A fitted model's guesses for real and hypothetical materials (not calculations):

Formula & Space group & System & Theory & Remark & Result \\
\hline
Ba$_4$AgSb & P2$_1$/m, monoclinic & - & ML-r2SCAN & - & root-mean-square Fermi velocity 2.13 ×10⁵ m/s \\
CdZr(SbO$_4$)$_2$ & I$\bar{4}$m2, tetragonal & at 300 K & ML-r2SCAN & - & lattice component of thermal diffusivity 2.72 mm²/s \\
Ba2Ni(SeO3)2Cl2 & P21/c & - & ML-r²SCAN+U & - & predicted dE_g/d ln V -0.31 eV \\
Y$_2$Ni$_4$AlZn$_3$ & Pmc2$_1$, orthorhombic & - & ML-r2SCAN & - & reflectance (λ = 550 nm) 60.1 % \\
RbAgF$_6$ & R$\bar{3}$, rhombohedral & - & ML-r²SCAN+U shifted to the HSE06 gap & - & direct optical absorption coefficient α at λ = 589 nm 0.0 per μm \\
R-3m PdCoO2(01-15) on Fm-3m CeO2(111) & - & - & ML-r²SCAN+rVV10 with HSE06 band edges & this method failed a lab check & p-type barrier height 2.63 eV \\
SrNiF$_4$ & Cmc2$_1$, orthorhombic & - & ML-r²SCAN+U and HSE06 & - & total infrared intensity 1308 km/mol \\
CsCuRhBr$_6$ & P$\bar{1}$, triclinic & - & ML-r²SCAN+rVV10 & - & spacing between the uppermost valence band and the next one of like spin 0.043 eV \\